Surrogate-model predictions

At the ML-estimated r2SCAN+rVV10 level, P4/nmm PrOI(001) on F-43m AlAs(100) shows a work of separation of 0.35 J/m².